orthorhombic FeIn2AsO7 [Imma] / ML-HSE06 / estimated energy gap 2.8 eV
C6H8CdN10S2 [P21/c] / ML-r²SCAN+rVV10 / effective mass of holes 7 m₀
CuS2 contact to GaAs(001) / ML-r²SCAN with HSE06 band edges (remark: this method failed a lab check) / Schottky barrier height for electrons 0.7 eV
monoclinic KAcPdO3 [C2/m], (001) slab / ML-r²SCAN / E_vac − E_VBM 2.5 eV
Zn3Si on amorphous SiO2 / ML-r²SCAN (remark: a learned potential made the glass; this method failed a lab check) / effective workfunction Φ_eff 4.1 eV
hexagonal MoZn3 [P6_3/mmc], (20-21) slab / ML-r²SCAN / surface formation energy 1.7 J/m2
hexagonal Hf [P6_3/mmc], isolated Cr solute atom / ML-r²SCAN / impurity solution energy relative to its pure element 0.8 eV
triclinic Cu2VF8 [P-1] / ML-HSE06 / estimated energy gap 2.4 eV
orthorhombic RbLa2CuSe4 [Cmcm] / ML-DD-RSH-CAM with spin-orbit coupling / estimated energy gap 2.3 eV
Ra3La6Te4As2Se9 [Amm2] / ML-r²SCAN+rVV10 / K0 50 GPa
cubic Nb6ZnCu [Pm-3], (321) slab / ML-r²SCAN / surface formation energy 2.2 J/m2
orthorhombic EuO2 [Pnma], (101) slab / ML-RPBE / DFT-RPBE adsorption energy E_ads of H -1.6 eV
Ru2Si on β-Ga2O3(001) / ML-r²SCAN with HSE06 band edges (remark: this method failed a lab check) / Schottky barrier height for electrons 0.6 eV
orthorhombic Li2VO2(PO4) [Pna2_1] / ML-r²SCAN (remark: without LO-TO splitting) / highest optical phonon frequency at Γ 1173 cm⁻¹
monoclinic LaAs2 [Cc] / ML-r²SCAN+rVV10 / lattice contribution to the thermal conductivity at 300 K (directional average, single isotope per element, r2SCAN + BTE) 3 W/mK
tetragonal CoYbS2 [P-4m2] / ML-r²SCAN+rVV10 (remark: without LO-TO splitting) / highest optical phonon frequency at Γ 328 cm⁻¹
orthorhombic Ca3Ni2As3 [Cmcm] / ML-r²SCAN / free-carrier plasma frequency 2.4 eV
orthorhombic NbS5 [Cmcm], (023) slab / ML-r²SCAN / vacuum work function 4.8 eV
hexagonal Y5Sn3 [P6_3/mcm], (10-10) slab / ML-r²SCAN / surface formation energy 1.2 J/m2
trigonal SnSi2O6 [P-31m] / ML-HSE06 / estimated energy gap 4.9 eV
cubic TaVNb2 [Fm-3m] / ML-r²SCAN / estimated energy gap 0.0 eV
triclinic TaNb2Bi3PbO13 [P1], (3-11) slab / ML-r²SCAN / meta-GGA (r2SCAN) adsorption energy for *C 4.3 eV
tetragonal AgTl5Se8 [P-42m] / ML-rev-vdW-DF2 / E_f -0.2 eV per atom
trigonal Al8CoAg16Bi7O32 [P-3m1] / ML-HSE06 / ε∞ 5.3
MgO(100)/ZnAl2Se4(100) interface / ML-r²SCAN+rVV10 (remark: this method failed a lab check) / work of interfacial separation 0.2 J/m2
rhombohedral Sr3RhPt8 [R-3m] / ML-r²SCAN / E_f -0.7 eV per atom
Ca0.5Pb0.5HfO3–Ba0.5Pb0.5SnO3 heterointerface (substrate: SrZrO3(001)) / an ML model of a dielectric-dependent hybrid+SOC (remark: this method failed a lab check) / conduction band offset Ec(Ba0.5Pb0.5SnO3) − Ec(Ca0.5Pb0.5HfO3) -2.4 eV
Cu(001) deposited on TiB(101) / ML-r²SCAN+rVV10 (remark: this method failed a lab check) / work of separation (WoS) 3.5 J/m2
orthorhombic Ca(SH)2 [Pnnm], (010) slab / ML-r²SCAN / surface formation energy 0.2 J/m2
AlGaN (37.5% Al)–InGaN (25% In) heterointerface (substrate: Al0.5625Ga0.4375N(0001)) / ML-HSE06+SOC (remark: this method failed a lab check) / valence band offset Ev(Al0.375Ga0.625N) − Ev(In0.25Ga0.75N) -0.6 eV
amorphous SiO2/HfO2 with an oxide layer of Tm / ML-r²SCAN (remark: a learned potential made the glass; this method failed a lab check; the HfO2 is largely crystalline) / Vth change -0.24 V
BiRe/a-HfSiO4, with 4.5 interfacial O atoms per nm² / ML-r²SCAN (remark: a learned potential made the glass; this method failed a lab check) / effective workfunction Φ_eff 4.7 eV